Ca (Fm-3m), neutral Ca vacancy, Ca-rich by ML-r²SCAN => formation enthalpy 1.17 eV
La0.5Y0.5ScO3–KTaO3 heterointerface, pseudomorphic on CaZrO3(001) by an ML model of a dielectric-dependent hybrid+SOC (remark: this method failed a lab check) => band offset VBM(La0.5Y0.5ScO3) − VBM(KTaO3) 0.02 eV
a-Si20.7Ge12.7O66.7 by ML-r²SCAN (remark: a learned potential made the glass) => low-frequency dielectric constant 4.38
cubic BAs (111)A/hexagonal MoTe2 (0001) heterointerface by ML-r2SCAN+rVV10 with HSE06 band edges => band offset VBM(BAs) − VBM(MoTe2) 0.36 eV
orthorhombic CaIrAu2 (Pmmn), neutral vacant Au site, Au-rich by ML-r²SCAN => formation enthalpy 0.94 eV
trigonal PtSe2 (0001) contact to cubic ZrO2 (111) by ML-r2SCAN+rVV10 with HSE06 band edges (remark: this method failed a lab check) => Schottky barrier to the conduction band 2.16 eV
orthorhombic Ra7SiN6 (Pca21) by ML-r²SCAN => CBM effective mass 0.37 m0
trigonal Sr7Al7Ag5Sn7F9 (P-3m1) by ML-r²SCAN => shear modulus μ 32.1 GPa